# A fitted model's guesses for real and hypothetical materials (not simulated directly)

According to an ML model of a dielectric-dependent hybrid+SOC, β-AlGaO3/β-In0.25Ga1.75O3 on β-Al0.25Ga1.75O3(001) (remark: this method failed a lab check) has a conduction band discontinuity ΔE_c (positive if higher in β-In0.25Ga1.75O3) of -1.1 eV.
According to an ML model of a dielectric-dependent hybrid+SOC, PbSnO3/YInO3 on SrTiO3(001) (remark: this method failed a lab check) has a conduction band discontinuity ΔE_c (positive if higher in YInO3) of 1.4 eV.
According to an ML model of a dielectric-dependent hybrid+SOC, a PbZrxHf1−xO3 (x = 0.25)/potassium niobate heterostructure on BaZr0.75Ti0.25O3(001) (remark: this method failed a lab check) has a conduction band discontinuity ΔE_c (positive if higher in KNbO3) of -1.2 eV.
According to an ML model of a dielectric-dependent hybrid+SOC, a β-Ga2O3/β-AlGaO3 heterostructure on β-In0.25Al1.75S3(−201) (remark: this method failed a lab check) has a conduction band discontinuity ΔE_c (positive if higher in β-AlGaO3) of 1.0 eV.
According to an ML model of a dielectric-dependent hybrid+SOC, a SrHfxTi1−xO3 (x = 0.5)/calcium stannate heterostructure on SrTiO3(001) (remark: this method failed a lab check) has a conduction band discontinuity ΔE_c (positive if higher in CaSnO3) of -0.2 eV.
At the ML model of a dielectric-dependent hybrid+SOC level, a Ca0.5Pb0.5Zr0.5Ge0.5O3/lanthanum scandate heterostructure on LaInO3(001) (remark: this method failed a lab check) shows a conduction band discontinuity ΔE_c (positive if higher in LaScO3) of 0.9 eV.
At the ML model of a dielectric-dependent hybrid+SOC level, a β-Al0.25In0.25Ga1.5O3/β-(AlxGa1−x)2O3 (x = 0.625) heterostructure on β-Al0.25In0.25Ga1.5O3(−201) (remark: this method failed a lab check) shows a conduction band discontinuity ΔE_c (positive if higher in β-Al1.25Ga0.75O3) of 0.8 eV.
At the ML model of a dielectric-dependent hybrid+SOC level, a BaZrxGe1−xO3 (x = 0.25)/CaxPb1−xSnO3 (x = 0.5) heterostructure on SrSn0.75Ti0.25O3(001) (remark: this method failed a lab check) shows a conduction band discontinuity ΔE_c (positive if higher in Ca0.5Pb0.5SnO3) of 0.4 eV.